- interface of AlSb with MgTe (substrate: MgTe(110)): ML-HSE06 with spin–orbit coupling (remark: this method failed a lab check) ΔE<sub>c</sub> (MgTe relative to AlSb) 0.48 eV
- InAs/In0.75Ga0.25P on InP(001): ML-HSE06 with spin–orbit coupling (remark: this method failed a lab check) ΔE<sub>c</sub> (In<sub>0.75</sub>Ga<sub>0.25</sub>P relative to InAs) 0.53 eV
- interface of Cd<sub>0.9375</sub>Zn<sub>0.0625</sub>Se with Al<sub>0.625</sub>Ga<sub>0.375</sub>As<sub>0.125</sub>Sb<sub>0.875</sub> (substrate: InP(110)): ML-HSE06 with spin–orbit coupling (remark: this method failed a lab check) ΔE<sub>c</sub> (Al<sub>0.625</sub>Ga<sub>0.375</sub>As<sub>0.125</sub>Sb<sub>0.875</sub> relative to Zn<sub>0.0625</sub>Cd<sub>0.9375</sub>Se) 0.93 eV
- In0.0625Al0.9375As0.0625P0.9375/In0.0625Ga0.9375P on GaAs(110): ML-HSE06 with spin–orbit coupling (remark: this method failed a lab check) ΔE<sub>c</sub> (In<sub>0.0625</sub>Ga<sub>0.9375</sub>P relative to In<sub>0.0625</sub>Al<sub>0.9375</sub>As<sub>0.0625</sub>P<sub>0.9375</sub>) 0.25 eV
- interface of Al<sub>0.75</sub>In<sub>0.25</sub>Sb with AlAs (substrate: GaAs<sub>0.25</sub>P<sub>0.75</sub>(001)): ML-HSE06 with spin–orbit coupling (remark: this method failed a lab check) ΔE<sub>c</sub> (AlAs relative to In<sub>0.25</sub>Al<sub>0.75</sub>Sb) 0.29 eV
- Al0.625Ga0.375As0.3125P0.6875/In0.25Ga0.75P on GaAs(001): ML-HSE06 with spin–orbit coupling (remark: this method failed a lab check) ΔE<sub>c</sub> (In<sub>0.25</sub>Ga<sub>0.75</sub>P relative to Al<sub>0.625</sub>Ga<sub>0.375</sub>As<sub>0.3125</sub>P<sub>0.6875</sub>) 0.25 eV
- interface of AlSb<sub>0.75</sub>As<sub>0.25</sub> with In<sub>0.75</sub>Al<sub>0.25</sub>As<sub>0.75</sub>Sb<sub>0.25</sub> (substrate: AlAs<sub>0.25</sub>Sb<sub>0.75</sub>(110)): ML-HSE06 with spin–orbit coupling (remark: this method failed a lab check) ΔE<sub>c</sub> (In<sub>0.75</sub>Al<sub>0.25</sub>As<sub>0.75</sub>Sb<sub>0.25</sub> relative to AlAs<sub>0.25</sub>Sb<sub>0.75</sub>) -0.84 eV
- interface of GaP with Al<sub>0.75</sub>In<sub>0.25</sub>P (substrate: InP(001)): ML-HSE06 with spin–orbit coupling (remark: this method failed a lab check) ΔE<sub>c</sub> (In<sub>0.25</sub>Al<sub>0.75</sub>P relative to GaP) 0.11 eV
- interface of Al<sub>0.25</sub>In<sub>0.75</sub>As with MgSe (substrate: GaSb(001)): ML-HSE06 with spin–orbit coupling (remark: this method failed a lab check) ΔE<sub>c</sub> (MgSe relative to In<sub>0.75</sub>Al<sub>0.25</sub>As) 0.97 eV
- In0.375Ga0.625As0.875Sb0.125/In0.3125Ga0.6875As0.9375P0.0625 on GaAs(001): ML-HSE06 with spin–orbit coupling (remark: this method failed a lab check) ΔE<sub>c</sub> (In<sub>0.3125</sub>Ga<sub>0.6875</sub>As<sub>0.9375</sub>P<sub>0.0625</sub> relative to In<sub>0.375</sub>Ga<sub>0.625</sub>As<sub>0.875</sub>Sb<sub>0.125</sub>) 0.06 eV
- interface of Mg<sub>0.875</sub>Hg<sub>0.125</sub>S with Ge<sub>0.1875</sub>Si<sub>0.8125</sub> (substrate: InP(110)): ML-HSE06 with spin–orbit coupling (remark: this method failed a lab check) ΔE<sub>c</sub> (Si<sub>0.8125</sub>Ge<sub>0.1875</sub> relative to Hg<sub>0.125</sub>Mg<sub>0.875</sub>S) -0.41 eV
- interface of Ga<sub>0.875</sub>In<sub>0.125</sub>As with GaP<sub>0.6875</sub>As<sub>0.3125</sub> (substrate: GaAs(001)): ML-HSE06 with spin–orbit coupling (remark: this method failed a lab check) ΔE<sub>c</sub> (GaAs<sub>0.3125</sub>P<sub>0.6875</sub> relative to In<sub>0.125</sub>Ga<sub>0.875</sub>As) 0.33 eV
- In0.25Ga0.75As0.6875P0.3125/AlP0.9375Sb0.0625 on AlAs0.4375P0.5625(001): ML-HSE06 with spin–orbit coupling (remark: this method failed a lab check) ΔE<sub>c</sub> (AlP<sub>0.9375</sub>Sb<sub>0.0625</sub> relative to In<sub>0.25</sub>Ga<sub>0.75</sub>As<sub>0.6875</sub>P<sub>0.3125</sub>) -0.32 eV
- interface of In<sub>0.8125</sub>Al<sub>0.1875</sub>As<sub>0.5625</sub>P<sub>0.4375</sub> with Al<sub>0.5</sub>In<sub>0.5</sub>P (substrate: InP(001)): ML-HSE06 with spin–orbit coupling (remark: this method failed a lab check) ΔE<sub>c</sub> (In<sub>0.5</sub>Al<sub>0.5</sub>P relative to In<sub>0.8125</sub>Al<sub>0.1875</sub>As<sub>0.5625</sub>P<sub>0.4375</sub>) 0.33 eV
- interface of Ga<sub>0.75</sub>In<sub>0.25</sub>N with In<sub>0.0625</sub>Al<sub>0.3125</sub>Ga<sub>0.625</sub>N (substrate: In<sub>0.0625</sub>Ga<sub>0.9375</sub>N(0001)): ML-HSE06 with spin–orbit coupling (remark: this method failed a lab check) ΔE<sub>c</sub> (In<sub>0.0625</sub>Al<sub>0.3125</sub>Ga<sub>0.625</sub>N relative to In<sub>0.25</sub>Ga<sub>0.75</sub>N) 0.82 eV
- interface of GaSb<sub>0.625</sub>As<sub>0.375</sub> with In<sub>0.75</sub>Ga<sub>0.25</sub>As<sub>0.75</sub>Sb<sub>0.25</sub> (substrate: InP(001)): ML-HSE06 with spin–orbit coupling (remark: this method failed a lab check) ΔE<sub>c</sub> (In<sub>0.75</sub>Ga<sub>0.25</sub>As<sub>0.75</sub>Sb<sub>0.25</sub> relative to GaAs<sub>0.375</sub>Sb<sub>0.625</sub>) -0.57 eV
- interface of Ge<sub>0.96875</sub>Si<sub>0.03125</sub> with Ge<sub>0.21875</sub>Si<sub>0.78125</sub> (substrate: Ge(110)): ML-HSE06 with spin–orbit coupling (remark: this method failed a lab check) ΔE<sub>c</sub> (Si<sub>0.78125</sub>Ge<sub>0.21875</sub> relative to Si<sub>0.03125</sub>Ge<sub>0.96875</sub>) -0.32 eV
- interface of Ge<sub>0.65625</sub>Si<sub>0.34375</sub> with Ga<sub>0.125</sub>Al<sub>0.875</sub>As (substrate: Ge(001)): ML-HSE06 with spin–orbit coupling (remark: this method failed a lab check) ΔE<sub>c</sub> (Al<sub>0.875</sub>Ga<sub>0.125</sub>As relative to Si<sub>0.34375</sub>Ge<sub>0.65625</sub>) 0.17 eV
- interface of In<sub>0.9375</sub>Ga<sub>0.0625</sub>As<sub>0.4375</sub>Sb<sub>0.5625</sub> with In<sub>0.4375</sub>Al<sub>0.5625</sub>As<sub>0.4375</sub>Sb<sub>0.5625</sub> (substrate: GaSb(001)): ML-HSE06 with spin–orbit coupling (remark: this method failed a lab check) ΔE<sub>c</sub> (In<sub>0.4375</sub>Al<sub>0.5625</sub>As<sub>0.4375</sub>Sb<sub>0.5625</sub> relative to In<sub>0.9375</sub>Ga<sub>0.0625</sub>As<sub>0.4375</sub>Sb<sub>0.5625</sub>) 0.67 eV
- interface of AlSb with Ga<sub>0.75</sub>Al<sub>0.25</sub>Sb (substrate: GaSb(001)): ML-HSE06 with spin–orbit coupling (remark: this method failed a lab check) ΔE<sub>c</sub> (Al<sub>0.25</sub>Ga<sub>0.75</sub>Sb relative to AlSb) -0.24 eV
- interface of GaAs with Ga<sub>0.1875</sub>Al<sub>0.8125</sub>P (substrate: GaAs<sub>0.375</sub>P<sub>0.625</sub>(001)): ML-HSE06 with spin–orbit coupling (remark: this method failed a lab check) ΔE<sub>c</sub> (Al<sub>0.8125</sub>Ga<sub>0.1875</sub>P relative to GaAs) -0.39 eV
- interface of InP<sub>0.875</sub>As<sub>0.125</sub> with Cd<sub>0.375</sub>Mg<sub>0.625</sub>S<sub>0.625</sub>Se<sub>0.125</sub>Te<sub>0.25</sub> (substrate: InP(110)): ML-HSE06 with spin–orbit coupling (remark: this method failed a lab check) ΔE<sub>c</sub> (Cd<sub>0.375</sub>Mg<sub>0.625</sub>S<sub>0.625</sub>Se<sub>0.125</sub>Te<sub>0.25</sub> relative to InAs<sub>0.125</sub>P<sub>0.875</sub>) 0.43 eV
- interface of In<sub>0.75</sub>Ga<sub>0.25</sub>As<sub>0.1875</sub>P<sub>0.8125</sub> with Ga<sub>0.1875</sub>In<sub>0.8125</sub>As (substrate: InP(110)): ML-HSE06 with spin–orbit coupling (remark: this method failed a lab check) ΔE<sub>c</sub> (In<sub>0.8125</sub>Ga<sub>0.1875</sub>As relative to In<sub>0.75</sub>Ga<sub>0.25</sub>As<sub>0.1875</sub>P<sub>0.8125</sub>) -0.29 eV
- Zn0.625Mg0.375S0.125Te0.875/Hg0.125Zn0.625Cd0.25S0.1875Te0.8125 on ZnTe(001): ML-HSE06 with spin–orbit coupling (remark: this method failed a lab check) ΔE<sub>c</sub> (Hg<sub>0.125</sub>Zn<sub>0.625</sub>Cd<sub>0.25</sub>S<sub>0.1875</sub>Te<sub>0.8125</sub> relative to Zn<sub>0.625</sub>Mg<sub>0.375</sub>S<sub>0.125</sub>Te<sub>0.875</sub>) -0.63 eV